| Compound | Space group | Method | Remark | Estimated band gap with SOC [eV] |
|---|---|---|---|---|
| monoclinic Ag2SiTe3 | Cc, #9 | ML-r2SCAN+rVV10 | - | 0.58 |
| Nd4Ge2PS | P2/m | ML-r2SCAN+rVV10 | 4f levels left out | 0.00 |
| orthorhombic Y2Sr3P4 | Cmcm, #63 | ML-HSE06+D3 | - | 0.81 |
| Rb4PbAs2Se8 | Ibam | ML-HSE06 | - | 2.05 |